Within ML-r2SCAN+rVV10 with HSE06 band edges, P6/mmm titanium diboride (0001) on P-3m1 magnesium iodide (0001) (remark: this method failed a lab check) is found to have a φ$_{Bn}$ of 1.65 eV.
Within ML-r2SCAN+rVV10 with HSE06 band edges, Fm-3m Pt(111) on C2/m Y2Si2O7(110) (remark: this method failed a lab check) is found to have a φ$_{Bn}$ of 3.19 eV.
Within ML-r2SCAN+rVV10 with HSE06 band edges, R-3m PtCoO$_{2}$ (0001) on F-43m boron arsenide (110) (remark: this method failed a lab check) is found to have a φ$_{Bn}$ of 1.35 eV.
Within ML-r2SCAN+rVV10 with HSE06 band edges, Im-3m lithium (100) on R-3m bismuth selenide (0001), coincidence cell 2 (remark: this method failed a lab check) is found to have a φ$_{Bn}$ of -0.74 eV.
Within ML-r2SCAN+rVV10 with HSE06 band edges, Cmcm YGe$_{3}$ (010) on Pbcm lead(II) oxide (100) (remark: this method failed a lab check) is found to have a φ$_{Bn}$ of 0.07 eV.
Within ML-r2SCAN+rVV10 with HSE06 band edges, Pnma nickel germanide (001) on Imma magnesium heptaboride (010) (remark: this method failed a lab check) is found to have a φ$_{Bn}$ of 1.18 eV.
I4/mmm tungsten disilicide (101) on F-43m beryllium telluride (100), coincidence cell 2 was studied in ML-r2SCAN+rVV10 with HSE06 band edges (remark: this method failed a lab check), where its φ$_{Bn}$ equals 1.76 eV.
I4/mmm NbPd$_{3}$ (001) on Fd-3m MgRh$_{2}$O$_{4}$ (100) was studied in ML-r2SCAN+rVV10 with HSE06 band edges (remark: this method failed a lab check), where its φ$_{Bn}$ equals 1.69 eV.
Within ML-r2SCAN+rVV10 with HSE06 band edges, Immm Nb$_{3}$B$_{4}$ (001) on R-3c alumina (01-12) (remark: this method failed a lab check) is found to have a φ$_{Bn}$ of 3.50 eV.
Fm-3m nickel (100) on P6$_{3}$mc aluminum nitride (11-20), coincidence cell 4 was studied in ML-r2SCAN+rVV10 with HSE06 band edges (remark: this method failed a lab check), where its φ$_{Bn}$ equals 2.98 eV.
Fm-3m scandium monosulfide (100) on Ia-3 scandium oxide (110), coincidence cell 2 was studied in ML-r2SCAN+rVV10 with HSE06 band edges (remark: this method failed a lab check), where its φ$_{Bn}$ equals 1.04 eV.
P63/mmc VP(10-10) on F-43m LiZnP(110) was studied in ML-r2SCAN+rVV10 with HSE06 band edges (remark: this method failed a lab check), where its φ$_{Bn}$ equals 0.95 eV.
Fd-3m YPt$_{2}$ (111) on C2/m manganese phosphorus trisulfide (001) was studied in ML-r2SCAN+rVV10 with HSE06 band edges (remark: this method failed a lab check), where its φ$_{Bn}$ equals 1.06 eV.
Within ML-r2SCAN+rVV10 with HSE06 band edges, Fm-3m gold (110) on P2$_{1}$2$_{1}$2$_{1}$ silver metasilicate (001) (remark: this method failed a lab check) is found to have a φ$_{Bn}$ of 0.83 eV.
Cmcm Zr$_{3}$AlN (001) on Fm-3m barium selenide (100) was studied in ML-r2SCAN+rVV10 with HSE06 band edges (remark: this method failed a lab check), where its φ$_{Bn}$ equals 0.16 eV.
P6$_{3}$/mmc nickel antimonide (10-10) on R-3m KSmTe$_{2}$ (10-14) was studied in ML-r2SCAN+rVV10 with HSE06 band edges (remark: this method failed a lab check; 4f levels left out), where its φ$_{Bn}$ equals 0.94 eV.
Fm-3m holmium monotelluride (100) on P4/nmm SrTiN$_{2}$ (001) was studied in ML-r2SCAN+rVV10 with HSE06 band edges (remark: this method failed a lab check; 4f levels left out), where its φ$_{Bn}$ equals 0.11 eV.
Within ML-r2SCAN+rVV10 with HSE06 band edges, Fm-3m Pd(111) on Fm-3m Xe(111) (remark: this method failed a lab check) is found to have a φ$_{Bn}$ of 3.36 eV.
Within ML-r2SCAN+rVV10 with HSE06 band edges, Pnma titanium monosilicide (110) on R3m barium titanate (11-20) (remark: this method failed a lab check) is found to have a φ$_{Bn}$ of 0.26 eV.
I4/mcm W5Si3(100) on R-3c MgCO3(10-14) was studied in ML-r2SCAN+rVV10 with HSE06 band edges (remark: this method failed a lab check), where its φ$_{Bn}$ equals 2.27 eV.
Within ML-r2SCAN+rVV10 with HSE06 band edges, P6$_{3}$/mmc zirconium (0001) on P-6m2 indium monoselenide (0001) (remark: this method failed a lab check) is found to have a φ$_{Bn}$ of 0.74 eV.
Imm2 Cu$_{2}$SnTe$_{3}$ (010) on Fm-3m hafnium oxide (111) was studied in ML-r2SCAN+rVV10 with HSE06 band edges (remark: this method failed a lab check), where its φ$_{Bn}$ equals 1.92 eV.
Within ML-r2SCAN+rVV10 with HSE06 band edges, Fm-3m Ni(100) on P4/nmm LaOF(100) (remark: this method failed a lab check) is found to have a φ$_{Bn}$ of 2.96 eV.
Within ML-r2SCAN+rVV10 with HSE06 band edges, I4/mmm La$_{2}$BiO$_{2}$ (101) on C2/c strontium dialuminate (100) (remark: this method failed a lab check) is found to have a φ$_{Bn}$ of 1.22 eV.